Machine-learning estimates, not calculations

Crystal	Space group	Case	Functional	Result
zinc-blende BAs	-	arsenic-on-boron antisite defect adjacent to a sodium interstitial	ML-predicted HSE06	binding energy for As<sub>B</sub><sup>0</sup> + Na<sub>i</sub><sup>+1</sup> + 2 e⁻ ⇌ (As<sub>B</sub>–Na<sub>i</sub>)<sup>-1</sup> (positive = bound) 0.56 eV
α-quartz GeO<sub>2</sub>	#152	nitrogen at the oxygen position adjacent to titanium at the germanium position	ML-HSE06	binding energy for neutral defects (positive = bound) -0.24 eV
sphalerite ZnTe	-	zinc vacancy adjacent to a copper interstitial	estimated HSE06	binding energy for neutral defects (positive = bound) 2.66 eV
baddeleyite-type HfO<sub>2</sub>	-	arsenic at the oxygen position adjacent to zirconium at the hafnium position	ML-HSE06	binding energy for As<sub>O</sub><sup>+1</sup> + Zr<sub>Hf</sub><sup>0</sup> ⇌ (As<sub>O</sub>–Zr<sub>Hf</sub>)<sup>+1</sup> (positive = bound) 0.11 eV
m-ZrO<sub>2</sub>	-	phosphorus at the zirconium position adjacent to a zirconium vacancy	surrogate HSE06	binding energy for P<sub>Zr</sub><sup>+1</sup> + V<sub>Zr</sub><sup>0</sup> ⇌ (P<sub>Zr</sub>–V<sub>Zr</sub>)<sup>+1</sup> (positive = bound) 0.84 eV
2H-WS2	P63/mmc	O on S's site next to P on S's site	ML-predicted HSE06	binding energy for O<sub>S</sub><sup>0</sup> + P<sub>S</sub><sup>0</sup> ⇌ (O<sub>S</sub>–P<sub>S</sub>)<sup>0</sup> (positive = bound) -0.02 eV
CuAu-I ordered In<sub>0.5</sub>Ga<sub>0.5</sub>As	-	copper at the gallium position adjacent to yttrium at the indium position, an ordered alloy	ML-HSE06	binding energy for Cu<sub>Ga</sub><sup>-2</sup> + Y<sub>In</sub><sup>0</sup> ⇌ (Cu<sub>Ga</sub>–Y<sub>In</sub>)<sup>-2</sup> (positive = bound) -0.01 eV
cubic In<sub>2</sub>O<sub>3</sub>	-	rhenium at the indium position adjacent to tungsten at the indium position	ML-predicted HSE06	binding energy for Fermi level at the host's own trapped hole's level (positive = bound) -3.86 eV